Estimated by a model fitted to DFT

{"compound": "cubic In2O3", "system": "Hf at the In position adjacent to the vanadium interstitial", "method": "estimated HSE06", "pairing energy (isolated defects minus complex) for E_F at midgap [eV]": -1.07}